monolayer zirconium nitride chloride supported on rhodium(110) | ML-r2SCAN+rVV10 | unrelaxed work of separation W_sep: 0.72 J/m2
monolayer bismuth selenide supported on tungsten disilicide (110) | ML-r2SCAN+rVV10 | unrelaxed work of separation W_sep: 1.46 J/m2
monolayer palladium diselenide supported on copper(100) | ML-r2SCAN+rVV10 | unrelaxed work of separation W_sep: 2.01 J/m2
monolayer gallium(II) sulfide supported on cobalt disilicide (110) | ML-r2SCAN+rVV10 | unrelaxed work of separation W_sep: 0.42 J/m2